Within ML-HSE06 + spin-orbit coupling, InAs$_{1-x}$Sb$_x$ (x = 0.125)/In$_{0.4375}$Ga$_{0.5625}$As$_{0.4375}$Sb$_{0.5625}$, (001) orientation, at the in-plane lattice constant of InAs (remark: this method failed a lab check) is found to have a hole barrier from InAs$_{0.875}$Sb$_{0.125}$ into In$_{0.4375}$Ga$_{0.5625}$As$_{0.4375}$Sb$_{0.5625}$ of -0.2 eV. Al$_x$Ga$_{1-x}$N (x = 0.0625)/In$_{0.1875}$Al$_{0.375}$Ga$_{0.4375}$N, (0001) orientation, at the in-plane lattice constant of AlN was studied in ML-HSE06 + spin-orbit coupling (remark: this method failed a lab check), where its hole barrier from Al$_{0.0625}$Ga$_{0.9375}$N into In$_{0.1875}$Al$_{0.375}$Ga$_{0.4375}$N equals 0.0 eV. InAs$_{1-x}$Sb$_x$ (x = 0.25)/indium arsenide, (001) orientation, at the in-plane lattice constant of InAs was studied in ML-HSE06 + spin-orbit coupling (remark: this method failed a lab check), where its hole barrier from InAs$_{0.75}$Sb$_{0.25}$ into InAs equals 0.3 eV. Within ML-HSE06 + spin-orbit coupling, InAs0.25P0.75/In0.5Al0.5P on Al0.25Ga0.75Sb(001) (remark: this method failed a lab check) is found to have a hole barrier from InAs$_{0.25}$P$_{0.75}$ into In$_{0.5}$Al$_{0.5}$P of 0.1 eV. Within ML-HSE06 + spin-orbit coupling, Al0.8125Ga0.1875As/Hg0.1875Mg0.8125S on GaP(001) (remark: this method failed a lab check) is found to have a hole barrier from Al$_{0.8125}$Ga$_{0.1875}$As into Hg$_{0.1875}$Mg$_{0.8125}$S of 1.7 eV. Within ML-HSE06 + spin-orbit coupling, In0.5Al0.3125Ga0.1875As/In0.875Ga0.125P on InP(001) (remark: this method failed a lab check) is found to have a hole barrier from In$_{0.5}$Al$_{0.3125}$Ga$_{0.1875}$As into In$_{0.875}$Ga$_{0.125}$P of 0.2 eV. Within ML-HSE06 + spin-orbit coupling, GaAs0.4375Sb0.5625/In0.375Al0.625As0.5Sb0.5 on In0.125Al0.875Sb(110) (remark: this method failed a lab check) is found to have a hole barrier from GaAs$_{0.4375}$Sb$_{0.5625}$ into In$_{0.375}$Al$_{0.625}$As$_{0.5}$Sb$_{0.5}$ of 0.4 eV. In0.5Al0.5P/ZnS on GaAs(001) was studied in ML-HSE06 + spin-orbit coupling (remark: this method failed a lab check), where its hole barrier from In$_{0.5}$Al$_{0.5}$P into ZnS equals 0.6 eV. Al$_x$Ga$_{1-x}$N (x = 0.5)/In$_{0.3125}$Al$_{0.5625}$Ga$_{0.125}$N, (0001) orientation, at the in-plane lattice constant of GaN was studied in ML-HSE06 + spin-orbit coupling (remark: this method failed a lab check), where its hole barrier from Al$_{0.5}$Ga$_{0.5}$N into In$_{0.3125}$Al$_{0.5625}$Ga$_{0.125}$N equals -0.4 eV. Within ML-HSE06 + spin-orbit coupling, In0.125Ga0.875N/Mg0.125Zn0.875O on Cd0.25Zn0.75O(10−10) (remark: this method failed a lab check) is found to have a hole barrier from In$_{0.125}$Ga$_{0.875}$N into Mg$_{0.125}$Zn$_{0.875}$O of 0.2 eV. Al$_x$Ga$_{1-x}$Sb (x = 0.1875)/AlAs$_{1-x}$Sb$_x$ (x = 0.5625), (001) orientation, at the in-plane lattice constant of InAs was studied in ML-HSE06 + spin-orbit coupling (remark: this method failed a lab check), where its hole barrier from Al$_{0.1875}$Ga$_{0.8125}$Sb into AlAs$_{0.4375}$Sb$_{0.5625}$ equals 0.5 eV. Within ML-HSE06 + spin-orbit coupling, Si$_{0.71875}$Ge$_{0.21875}$Sn$_{0.0625}$/Si$_{1-x}$Ge$_x$ (x = 0.46875), (001) orientation, at the in-plane lattice constant of Si (remark: this method failed a lab check) is found to have a hole barrier from Si$_{0.71875}$Ge$_{0.21875}$Sn$_{0.0625}$ into Si$_{0.53125}$Ge$_{0.46875}$ of 0.0 eV. Within ML-HSE06 + spin-orbit coupling, Hg$_x$Zn$_{1-x}$S (x = 0.5625)/Cd$_{0.5}$Mg$_{0.5}$S$_{0.9375}$Te$_{0.0625}$, (001) orientation, at the in-plane lattice constant of ZnSe (remark: this method failed a lab check) is found to have a hole barrier from Hg$_{0.5625}$Zn$_{0.4375}$S into Cd$_{0.5}$Mg$_{0.5}$S$_{0.9375}$Te$_{0.0625}$ of 0.2 eV. Within ML-HSE06 + spin-orbit coupling, In$_{0.625}$Al$_{0.25}$Ga$_{0.125}$As/Zn$_{0.3125}$Cd$_{0.6875}$S$_{0.75}$Te$_{0.25}$, (001) orientation, at the in-plane lattice constant of InP (remark: this method failed a lab check) is found to have a hole barrier from In$_{0.625}$Al$_{0.25}$Ga$_{0.125}$As into Zn$_{0.3125}$Cd$_{0.6875}$S$_{0.75}$Te$_{0.25}$ of 0.6 eV. Al0.25Ga0.75As0.875Sb0.125/Al0.625Ga0.375As0.875Sb0.125 on GaAs(001) was studied in ML-HSE06 + spin-orbit coupling (remark: this method failed a lab check), where its hole barrier from Al$_{0.25}$Ga$_{0.75}$As$_{0.875}$Sb$_{0.125}$ into Al$_{0.625}$Ga$_{0.375}$As$_{0.875}$Sb$_{0.125}$ equals 0.2 eV. Within ML-HSE06 + spin-orbit coupling, Si$_{1-x}$Ge$_x$ (x = 0.1875)/Si$_{1-x}$Ge$_x$ (x = 0.3125), (110) orientation, at the in-plane lattice constant of Si$_{0.75}$Ge$_{0.25}$ (remark: this method failed a lab check) is found to have a hole barrier from Si$_{0.8125}$Ge$_{0.1875}$ into Si$_{0.6875}$Ge$_{0.3125}$ of -0.1 eV. Within ML-HSE06 + spin-orbit coupling, InAs0.9375P0.0625/InAs0.625P0.375 on InP(001) (remark: this method failed a lab check) is found to have a hole barrier from InAs$_{0.9375}$P$_{0.0625}$ into InAs$_{0.625}$P$_{0.375}$ of 0.2 eV. Al$_{0.0625}$Ga$_{0.9375}$As$_{0.5625}$Sb$_{0.4375}$/Al$_x$Ga$_{1-x}$As (x = 0.75), (001) orientation, at the in-plane lattice constant of GaAs was studied in ML-HSE06 + spin-orbit coupling (remark: this method failed a lab check), where its hole barrier from Al$_{0.0625}$Ga$_{0.9375}$As$_{0.5625}$Sb$_{0.4375}$ into Al$_{0.75}$Ga$_{0.25}$As equals 1.0 eV. Within ML-HSE06 + spin-orbit coupling, In$_{0.75}$Ga$_{0.25}$As$_{0.8125}$Sb$_{0.1875}$/MgSe$_{1-x}$Te$_x$ (x = 0.125), (001) orientation, at the in-plane lattice constant of GaSb (remark: this method failed a lab check) is found to have a hole barrier from In$_{0.75}$Ga$_{0.25}$As$_{0.8125}$Sb$_{0.1875}$ into MgSe$_{0.875}$Te$_{0.125}$ of 1.5 eV. Within ML-HSE06 + spin-orbit coupling, In$_x$Ga$_{1-x}$As (x = 0.1875)/MgS$_{1-x}$Se$_x$ (x = 0.1875), (001) orientation, at the in-plane lattice constant of Si$_{0.03125}$Ge$_{0.84375}$Sn$_{0.125}$ (remark: this method failed a lab check) is found to have a hole barrier from In$_{0.1875}$Ga$_{0.8125}$As into MgS$_{0.8125}$Se$_{0.1875}$ of 2.2 eV. Within ML-HSE06 + spin-orbit coupling, InAs$_{1-x}$Sb$_x$ (x = 0.125)/InAs$_{1-x}$P$_x$ (x = 0.375), (001) orientation, at the in-plane lattice constant of Zn$_{0.125}$Cd$_{0.875}$Se (remark: this method failed a lab check) is found to have a hole barrier from InAs$_{0.875}$Sb$_{0.125}$ into InAs$_{0.625}$P$_{0.375}$ of 0.4 eV. Al$_{0.75}$Ga$_{0.25}$As$_{0.5}$P$_{0.5}$/GaAs$_{1-x}$P$_x$ (x = 0.375), (001) orientation, at the in-plane lattice constant of GaAs was studied in ML-HSE06 + spin-orbit coupling (remark: this method failed a lab check), where its hole barrier from Al$_{0.75}$Ga$_{0.25}$As$_{0.5}$P$_{0.5}$ into GaAs$_{0.625}$P$_{0.375}$ equals -0.5 eV. Within ML-HSE06 + spin-orbit coupling, Zn$_x$Cd$_{1-x}$Se (x = 0.1875)/In$_x$Ga$_{1-x}$P (x = 0.8125), (001) orientation, at the in-plane lattice constant of InAs (remark: this method failed a lab check) is found to have a hole barrier from Zn$_{0.1875}$Cd$_{0.8125}$Se into In$_{0.8125}$Ga$_{0.1875}$P of -0.5 eV. MgSe$_{1-x}$Te$_x$ (x = 0.75)/cadmium selenide, (001) orientation, at the in-plane lattice constant of MgSe$_{0.5}$Te$_{0.5}$ was studied in ML-HSE06 + spin-orbit coupling (remark: this method failed a lab check), where its hole barrier from MgSe$_{0.25}$Te$_{0.75}$ into CdSe equals 0.1 eV.